Machine-learning estimates, not calculations

## rhombohedral YOF, +2 state of Ca in interstitial configuration
ML-predicted HSE06 results
diffusion barrier: 1.9 eV

## ZnSe, Re_Zn with a neighbouring V_Zn [-1], zinc-blende
ML-r2SCAN results
long-range migration barrier: 1.83 eV

## monoclinic ZrO2, nearest-neighbor pair of rhenium at a zirconium site and substitutional nitrogen on the oxygen sublattice
ML-predicted HSE06 results
remark: shallow levels aren't counted
thermodynamic +7/+2 level above the valence band: 0.97 eV

## Si2N2O, Zn atom at an interstitial site in the +1 charge state, orthorhombic
estimated HSE06 results
kinetic barrier to long-range diffusion: 0.43 eV

## w-AlN, nearest-neighbour pair of Li on the Al sublattice and Lu on the Al sublattice
ML-predicted HSE06 results
neutral binding energy: 0.32 eV

## MgO in Fm-3m, single Mn interstitial with one P atom in place of a host Mg atom as its nearest neighbour
ML-HSE06 results
energy released by the reaction P_Mg(+2) + Mn_i(+2) → P_Mg–Mn_i(+4): -0.23 eV

## zinc-blende GaAs, F_As-Li_i pair
estimated HSE06 results
remark: shallow levels aren't counted
+3/+1 level, VBM-referenced: 0.29 eV

## monoclinic HfO2 in P21/c, interstitial Ni next to interstitial vanadium (V, which isn't a vacancy)
surrogate hybrid DFT (HSE06) results
remark: shallow levels aren't counted
acceptor ionization energy (0/-): 4.76 eV

## α-Al2O3, La_Al substitutional defect directly beside the Li_Al substitutional defect
surrogate HSE06 results
remark: shallow levels aren't counted
+2/+1 thermodynamic level (from VBM): 0.29 eV

## β-Ga2O3 in C2/m, In replacing a Ga atom paired with substitutional Na on the Ga sublattice
estimated HSE06 results
stabilization energy of the pair in In_Ga(0) + Na_Ga(-2) → In_Ga–Na_Ga(-2): -0.01 eV

## silicon, Se at a site normally held by Si next to the Sc_Si substitutional defect
surrogate HSE06 results
binding energy for all-neutral constituents: 2.06 eV

## zinc-blende InP in F-43m, N on P's site next to interstitial vanadium (V, which isn't a vacancy)
ML-predicted DFT-HSE06 results
pairing energy (EF at midgap, > 0 is attractive): 0.42 eV

## 4H-SiC, interstitial K atom as a nearest neighbour of a single B atom replacing Si
estimated HSE06 results
Fermi-level-dependent binding energy at mid-gap: 0.94 eV

## zinc-blende BAs, P_B-Sr_B complex
ML-HSE06 results
binding energy (positive if they attract) (P_B(+2) + Sr_B(0) → P_B–Sr_B(+2)): 0.38 eV

## GeO2 in P3121, N interstitial in the 0 charge state, α-quartz
estimated r2SCAN results
diffusion barrier: 1.34 eV

## rutile (TiO2), missing Ti atom beside Ni substituting for Ti
ML-predicted HSE06 results
remark: shallow levels aren't counted
depth of the -2/-5 level below the CBM: 2.14 eV

## NiSi2, C substituting Ni and migrating via a Ni vacancy, fluorite-type
ML-r2SCAN results
kinetic barrier to long-range diffusion: 2.84 eV

## C54 TiSi2, Si-site Pt with an adjacent Si vacancy
surrogate r2SCAN results
rate-limiting migration barrier: 1.6 eV

## hafnon (HfSiO4), Zn in place of one Hf atom beside substitutional Mg on the Hf sublattice
ML-estimated HSE06 results
binding energy in the neutral charge state: 0.87 eV

## hexagonal La2O3, La vacancy beside C in place of one O atom
ML-HSE06 results
binding energy (positive if they attract) (C_O(+4) + v_La(-3) → C_O–v_La(+1)): 3.88 eV

## HfZrO4 in Pc, K at a site normally held by Zr adjacent to Na at an interstitial site, an ordered alloy
ML-estimated HSE06 results
binding energy associated with K_Zr(0) + Na_i(+1) → K_Zr–Na_i(+1): 0.38 eV

## rhombohedral LaAlO3, Sr substituting for La paired with P occupying one La site at nearest-neighbour distance
ML-estimated HSE06 results
remark: shallow levels aren't counted
transition level for -1/-3 relative to the VBM: 4.25 eV

## GaSb in F-43m, F migration by the interstitial mechanism, zinc-blende, charge +1
surrogate r2SCAN results
energy barrier for diffusion (excluding formation): 0.92 eV

## InGaZnO4 in P2/m, first-neighbour pair formed by one Be atom in place of a host In atom and the V_Ga defect, an ordered alloy
ML-HSE06 results
neutral complex dissociation energy: 0.78 eV